Cs$_2$K$_2$MgSn$_3$Bi$_4$ [P$\bar{1}$, triclinic] was studied in ML-r2SCAN with spin–orbit coupling, where its r2SCAN+SOC band gap equals 0.59 eV. Cs3BiNa2O6 [C2] was studied in ML-r2SCAN with spin–orbit coupling, where its r2SCAN+SOC band gap equals 1.67 eV. Within ML-r2SCAN with spin–orbit coupling, Cs$_2$TlLuF$_6$ [Fm$\bar{3}$m, cubic] is found to have a r2SCAN+SOC band gap of 4.93 eV. KTlSrCl$_6$ [P$\bar{3}$1c, trigonal] was studied in ML-r2SCAN with spin–orbit coupling, where its r2SCAN+SOC band gap equals 3.05 eV. Within ML-r2SCAN with spin–orbit coupling, C24H20CdGa10O6 [P-1] is found to have a r2SCAN+SOC band gap of 2.35 eV. BaSiTe$_3$SO$_{13}$ [P2, monoclinic] was studied in ML-r2SCAN with spin–orbit coupling, where its r2SCAN+SOC band gap equals 3.19 eV. Within ML-r2SCAN with spin–orbit coupling, Ge$_{18}$H$_{10}$F$_6$ [P$\bar{1}$, triclinic] is found to have a r2SCAN+SOC band gap of 1.30 eV. CuPSe$_2$ [Pna2$_1$, orthorhombic] was studied in ML-r2SCAN with spin–orbit coupling, where its r2SCAN+SOC band gap equals 0.66 eV.